* SrAg5(10-10)/beryllium oxide (11-20) Schottky contact: ML-r2SCAN+rVV10 with HSE06 band edges (remark: this method failed a lab check) electron barrier 4.3 eV
* Pm-3m YB6(111) on P-3m1 MgBr2(0001), fit 2: ML-r2SCAN+rVV10 with HSE06 band edges (remark: this method failed a lab check) electron barrier 1.3 eV
* Mo3Ge(110)/tungsten diselenide (0001) Schottky contact: ML-r2SCAN+rVV10 with HSE06 band edges (remark: this method failed a lab check) electron barrier 0.6 eV
* Pd7Se2(10-1)/germanium(110) Schottky contact: ML-r2SCAN+rVV10 with HSE06 band edges (remark: this method failed a lab check) electron barrier 0.7 eV
* palladium(100)/cubic cadmium selenide (110) Schottky contact: ML-r2SCAN+rVV10 with HSE06 band edges (remark: this method failed a lab check) electron barrier -0.1 eV
* YGa2(10-11)/lanthanum gallate (001) Schottky contact, coincidence cell 2: ML-r2SCAN+rVV10 with HSE06 band edges (remark: this method failed a lab check) electron barrier 1.6 eV
* tungsten ditelluride (001)/cubic gallium nitride (100) Schottky contact: ML-r2SCAN+rVV10 with HSE06 band edges (remark: this method failed a lab check) electron barrier 0.9 eV
* P6/mmm ScB2(0001) on Fm-3m NaI(110): ML-r2SCAN+rVV10 with HSE06 band edges (remark: this method failed a lab check) electron barrier 1.3 eV
* Nb3Te(111)/ZnPdF6(0001) Schottky contact: ML-r2SCAN+rVV10 with HSE06 band edges (remark: this method failed a lab check) electron barrier 0.5 eV
* vanadium aluminum carbide (0001)/hafnium silicate (110) Schottky contact: ML-r2SCAN+rVV10 with HSE06 band edges (remark: this method failed a lab check) electron barrier 2.1 eV
* TaRu(110)/scandium(III) selenide (001) Schottky contact: ML-r2SCAN+rVV10 with HSE06 band edges (remark: this method failed a lab check) electron barrier 0.2 eV
* YGe3(010)/cadmium tin arsenide (101) Schottky contact: ML-r2SCAN+rVV10 with HSE06 band edges (remark: this method failed a lab check) electron barrier -0.2 eV
* titanium disilicide (010) (Fddd)/rubidium iodide (100) Schottky contact: ML-r2SCAN+rVV10 with HSE06 band edges (remark: this method failed a lab check) electron barrier 1.6 eV
* indium(110)/strontium telluride (100) Schottky contact, coincidence cell 2: ML-r2SCAN+rVV10 with HSE06 band edges (remark: this method failed a lab check) electron barrier 1.0 eV
* yttrium dodecaboride (110)/magnesium germanium nitride (100) Schottky contact: ML-r2SCAN+rVV10 with HSE06 band edges (remark: this method failed a lab check) electron barrier 1.5 eV
* VIr3(100)/La3TaO7(001) Schottky contact: ML-r2SCAN+rVV10 with HSE06 band edges (remark: this method failed a lab check) electron barrier 1.8 eV
* gold(100)/strontium oxide (100) Schottky contact: ML-r2SCAN+rVV10 with HSE06 band edges (remark: this method failed a lab check) electron barrier 3.0 eV
* titanium(0001)/silver chloride (100) Schottky contact: ML-r2SCAN+rVV10 with HSE06 band edges (remark: this method failed a lab check) electron barrier 0.2 eV
* osmium(10-11)/lanthanum disilicate (001) Schottky contact: ML-r2SCAN+rVV10 with HSE06 band edges (remark: this method failed a lab check) electron barrier 3.5 eV
* tantalum(111)/Ga2AsP(100) [zincblende (110)] Schottky contact: ML-r2SCAN+rVV10 with HSE06 band edges (remark: this method failed a lab check) electron barrier 1.0 eV
* tantalum(110)/Ba3P2O8(0001) Schottky contact, coincidence cell 2: ML-r2SCAN+rVV10 with HSE06 band edges (remark: this method failed a lab check) electron barrier 2.4 eV
* C2/m NbSb2(001) on Pca21 HfO2(100): ML-r2SCAN+rVV10 with HSE06 band edges (remark: this method failed a lab check) electron barrier 1.5 eV
* Pm-3m MgPd(110) on P42/mnm TiO2(110), fit 4: ML-r2SCAN+rVV10 with HSE06 band edges (remark: this method failed a lab check) electron barrier 0.4 eV
* bcc tungsten(100)/barium zinc oxysulfide (110) Schottky contact: ML-r2SCAN+rVV10 with HSE06 band edges (remark: this method failed a lab check) electron barrier 1.3 eV